Estimated by a model fitted to DFT

{"formula": "cubic ScB12 (111)/cubic LuIr2 (111) junction", "xc": "ML-estimated r2SCAN+rVV10", "interface separation energy [J m⁻²]": 6.04}
{"formula": "P63/mmc MoTe2(0001) on P63mc InN(11-20)", "xc": "ML-estimated r2SCAN+rVV10", "interface separation energy [J m⁻²]": 0.47}
{"formula": "cubic LaPt2 (100)/hexagonal Zr (0001) junction", "xc": "ML-estimated r2SCAN+rVV10", "interface separation energy [J m⁻²]": 3.57}
{"formula": "trigonal Ba5Nb4O15 (0001)/rhombohedral YOF (0001) junction", "xc": "ML-estimated r2SCAN+rVV10", "interface separation energy [J m⁻²]": 0.35}
{"formula": "tetragonal MoSi2 (110)/cubic TiTc (110) junction", "xc": "ML-estimated r2SCAN+rVV10", "interface separation energy [J m⁻²]": 4.91}
{"formula": "tetragonal IrO2 (100)/cubic Th3P4 (110) junction", "xc": "ML-estimated r2SCAN+rVV10", "remark": "this method failed a lab check: work of separation", "interface separation energy [J m⁻²]": 3.8}
{"formula": "tetragonal TaP (103)/hexagonal Ta2GaC (0001) junction", "xc": "ML-estimated r2SCAN+rVV10", "interface separation energy [J m⁻²]": 4.24}
{"formula": "W (110) bonded to Bi2O3 (010) (bismite structure)", "xc": "ML-estimated r2SCAN+rVV10", "remark": "this method failed a lab check: a work of adhesion's change between two substrates", "work of interfacial separation per unit area [J m⁻²]": 1.68}
{"formula": "Sb (0001) bonded to HfGeO4 (112) (scheelite structure)", "xc": "ML-estimated r2SCAN+rVV10", "remark": "this method failed a lab check: a work of adhesion's change between two substrates", "work of interfacial separation per unit area [J m⁻²]": 0.42}
{"formula": "tetragonal Ta5Si3 (110)/monoclinic NbTe2 (20-1) junction", "xc": "ML-estimated r2SCAN+rVV10", "interface separation energy [J m⁻²]": 1.98}
{"formula": "Im-3m Li(111) on Fm-3m Ag(100)", "xc": "ML-estimated r2SCAN+rVV10", "interface separation energy [J m⁻²]": 1.86}
{"formula": "Sn(100) on IrSi(011) (MnP structure)", "xc": "ML-estimated r2SCAN+rVV10", "remark": "this method has passed no lab check, and failed one on pairs that react", "work of interfacial separation per unit area [J m⁻²]": 1.83}
{"formula": "rhombohedral PdCoO2 (01-12)/rhombohedral Ni3S2 (10-11) junction", "xc": "ML-estimated r2SCAN+rVV10", "interface separation energy [J m⁻²]": 1.26}
{"formula": "tetragonal RbAlF4 (100)/trigonal CaI2 (0001) junction", "xc": "ML-estimated r2SCAN+rVV10", "interface separation energy [J m⁻²]": 0.19}
{"formula": "orthorhombic OsSb2 (101)/tetragonal HgCdTe2 (001) [zincblende (100)] junction", "xc": "ML-estimated r2SCAN+rVV10", "interface separation energy [J m⁻²]": 0.92}
{"formula": "Fd-3m ZrMo2(100) on Pm-3m TlBr(100)", "xc": "ML-estimated r2SCAN+rVV10", "remark": "this method failed a lab check: work of separation", "interface separation energy [J m⁻²]": 1.5}
{"formula": "P-31m Li2ZrF6(10-11) on P63/mmc InGaO3(10-10)", "xc": "ML-estimated r2SCAN+rVV10", "interface separation energy [J m⁻²]": 0.55}
{"formula": "tetragonal CuAl2 (110)/hexagonal TaSi2 (0001) junction", "xc": "ML-estimated r2SCAN+rVV10", "interface separation energy [J m⁻²]": 3.31}
{"formula": "P2/c ScTaO4(11-1) on Fm-3m NaF(100)", "xc": "ML-estimated r2SCAN+rVV10", "interface separation energy [J m⁻²]": 0.48}
{"formula": "cubic CoSi (100)/monoclinic LuNbO4 (110) junction", "xc": "ML-estimated r2SCAN+rVV10", "remark": "this method failed a lab check: work of separation", "interface separation energy [J m⁻²]": 1.07}
{"formula": "orthorhombic YGe3 (010)/hexagonal Hf (10-10) junction", "xc": "ML-estimated r2SCAN+rVV10", "interface separation energy [J m⁻²]": 3.92}
{"formula": "cubic SrPd2 (110)/trigonal Pr2O2Se (01-11) junction", "xc": "ML-estimated r2SCAN+rVV10", "remark": "this method failed a lab check: work of separation", "interface separation energy [J m⁻²]": 1.27}
{"formula": "Pt3Sn(111) on TiO2(001) (brookite structure)", "xc": "ML-estimated r2SCAN+rVV10", "remark": "this method failed a lab check: a work of adhesion's change between two substrates", "work of interfacial separation per unit area [J m⁻²]": 1.08}
{"formula": "AgMg(110) on Ta-ended TaN(10−12) (tungsten carbide structure)", "xc": "ML-estimated r2SCAN+rVV10", "remark": "this method has passed no lab check, and failed one on pairs that react", "work of interfacial separation per unit area [J m⁻²]": 2.61}